# Output of a DFT surrogate for materials that may not exist (not simulated directly)

When amorphous Ge92Ti8 oxide is calculated with ML-DFT (r2SCAN) (remark: a learned potential made the glass), the energy of formation per atom is -2.17 eV per atom.
When melt-quenched amorphous magnesium silicon yttrium oxide (Mg₀.₄₃Si₀.₂₉Y₀.₂₈O₁.₄₃) is calculated with ML-DFT (r2SCAN) (remark: a learned potential made the glass), the energy of formation per atom is -3.20 eV per atom.
We ran ML-r²SCAN+D3 on melt-quenched amorphous Te-Si-Ge-Ga (13 at.% Si, 10 at.% Ge and 6 at.% Ga, balance Te) (remark: a learned potential made the glass) and found that its energy of formation per atom is 0.01 eV per atom.
We ran ML-DFT (r2SCAN) on melt-quenched amorphous Si-Ta-O (cation ratio Si:Ta = 76:24) (remark: a learned potential made the glass) and found that its energy of formation per atom is -2.93 eV per atom.